Surrogate-model predictions

MgO (Fm-3m), interstitial H next to interstitial H | ML-hybrid DFT (HSE06) | E_b for (Hᵢ-Hᵢ) (q = +2) from Hᵢ (q = +1) + Hᵢ (q = +1) (energy cost of separating the pair) -0.08 eV
low quartz (SiO₂), Re at the Si position complexed with Na at an interstitial site (Re(Si)–Naᵢ) | ML-predicted hybrid DFT (HSE06) | E_b for (Re(Si)-Naᵢ) (q = +2) from Re(Si) (q = +1) + Naᵢ (q = +1) (energy cost of separating the pair) -0.91 eV